Compound	Symmetry	System	Functional	Remark	Result
AuNi₂Mg₃	No. 123	-	ML-r2SCAN meta-GGA	-	C_abs/V of a small sphere in water (400–700 nm) 18.3 μm²/μm³
Ti₁₀Sc₂CaNa₆Se₆O₂₁	No. 2	-	ML-r2SCAN meta-GGA	-	phonon free energy F_ph(50 K) 57.6 meV atom⁻¹
Sn(OH)Cl	C2/m	-	ML-r²SCAN+rVV10	-	elastic tensor component C12 16 GPa
Rh₄Pd₂Sn₈Ta₃La₄	No. 25	-	ML-r2SCAN meta-GGA	-	average volume per atom 22.4 Å³ per atom
LiFe₂YSr₂O₇	No. 46	-	ML-r2SCAN meta-GGA	-	spin-wave bandwidth 121 meV
InMgYGe₂	No. 156	-	ML-r2SCAN meta-GGA	-	ρλ product along the best axis 98 ×10⁻¹⁶ Ω m²
Ga₂Al₂₇Ti₆ScBa₃	No. 123	-	ML-r2SCAN meta-GGA	-	cohesive energy 3.98 eV/atom
BeSi4O9	Aem2	-	ML-r²SCAN, of the electrons alone, at long wavelengths	-	birefringence Δn 0.009
Sn₃Cu₂Ca₂Sr₂	No. 63	-	ML-r2SCAN meta-GGA	-	energy of the lowest plasmon mode 11.7 eV
N₁₃H₁₄Cl₂SiPa	No. 2	-	ML-r²SCAN+rVV10	-	volumetric mass density 2.76 g/cc
Y₈Ge₃BiSe₄	No. 166	-	ML-r2SCAN meta-GGA	-	interband contribution to ε_2 at 0.75 eV 1.78
Cr₃Ti₄Mg₂	No. 164	-	ML-r2SCAN meta-GGA	-	reflectance dip wavelength 478 nm
Cd₂SbBr	No. 122	evaluated at temperature T = 300 K	ML-r2SCAN meta-GGA	-	phonon thermal diffusivity D_ph 0.46 mm²/s
Ni₉Nb₂La	No. 166	-	ML-r2SCAN meta-GGA	-	average volume per atom 13.2 Å³ per atom
Y₄SiTeS₂	No. 10	-	ML-r2SCAN meta-GGA	-	average volume per atom 24.2 Å³ per atom
PdCdBeK₂S₄	No. 4	-	ML-r2SCAN meta-GGA	-	largest shear component of the piezoelectric strain tensor 11.2 pC/N
AlAg₂₃Y₆	No. 225	-	ML-r2SCAN meta-GGA	-	interband contribution to ε_2 at 5 eV 5.27
Tc₁₅CrZr₄AuTi₃	No. 156	-	ML-r2SCAN meta-GGA	-	modulus of the electron spin polarization P(E_F) 1.4 %
MgSiSe3	Cmc21	-	ML-r²SCAN+rVV10	-	electron effective mass along the c axis 0.57 m₀
PbSrGeO₄	No. 19	-	ML-r2SCAN meta-GGA	-	abs(d_h) 0.06 pC/N
AlGaSr₂Se₅	No. 36	promethium on the gallium site (PmGa), growth conditions giving the lowest defect formation energy	ML-r²SCAN+rVV10 with HSE06 band edges	further charges may be stable	formation energy (charge +2, Fermi level at VBM) 1.07 eV
Ta2BaSe4Br10	P-1	-	ML-r²SCAN+rVV10	-	elastic tensor component C12 10 GPa
Ni2PdP	Cmcm	-	ML-r2SCAN meta-GGA	-	interband contribution to ε_2 at 1.5 eV 22.9
MnNiAu6	P4/mmm	-	ML-r2SCAN meta-GGA	-	interband contribution to ε_2 at 1.25 eV 22.1
SrScNb2Fe2Sb5	I4/mmm	-	ML-r2SCAN meta-GGA	-	R at λ = 650 nm 48.1 %
Al₃Na₃Sb₄	No. 220	-	ML-r²SCAN with spin–orbit coupling	-	E_g (r2SCAN+SOC) 0.95 eV
Al₄Au₇La₃	No. 12	-	ML-r2SCAN meta-GGA	-	R at λ = 633 nm 59.7 %
AuTl₃NbMn₂	No. 139	-	ML-r2SCAN meta-GGA	-	cohesive energy including spin-orbit coupling 2.99 eV/atom
LaPO₄	No. 63	-	ML-r²SCAN shifted to the HSE06 gap	-	photon energy hν at the 1 per micron onset of direct absorption 7.36 eV
TaLiSiO₅	No. 2	-	ML-r2SCAN meta-GGA	-	hole density-of-states effective mass 6.7 m₀
CrSc₂ZnO₆	No. 1	evaluated at temperature T = 300 K	ML-r²SCAN+U	-	phonon thermal diffusivity D_ph 1.66 mm²/s
HfRbKO₃	No. 62	-	ML-r²SCAN+rVV10	-	total magnetic moment per atom 0.000 Bohr magnetons per atom